Rough figures, taken from calculations and perturbed at random.

Here the work of separation for K (110) on top of Nb₃B₄ (001) is given by approximate r²SCAN+rVV10 as 0.59 J/m².
Note that the approximate r²SCAN+rVV10 work of separation for 4H SiC (112̄0) on top of Ta₂O₅ (100) is 2.5 J/m².
Property: work of separation; system: Xe (111) on top of YTaO₄ (010); approximate r²SCAN+rVV10 value: 0.58 J/m².
Property: work of separation; system: AgMg (110) in contact with rock salt-type NaF (001) (remark: this method failed a lab check: a work of adhesion's change between two substrates); approximate r²SCAN+rVV10 value: about 0.78 J/m².
Based on approximate r²SCAN+rVV10, the work of separation for P63/mcm Zr5Al3C(10-11) on P3121 Se(10-10) (remark: this method failed a lab check: work of separation) is estimated at 3.2 J/m².
Approximate r²SCAN+rVV10 | P6/mmm SrAg5(0001) on P63/mmc Ta4AlC3(0001) | work of separation | about 3.17 J/m²
For I4/mcm W5Si3(110) on Pm-3m CsBr(110) (remark: this method failed a lab check: work of separation), the work of separation expected from approximate r²SCAN+rVV10 is 0.6 J/m².
Approximate r²SCAN+rVV10 predicts the work of separation for K₂S (111) on top of MnS (100) to be 0.40 J/m².
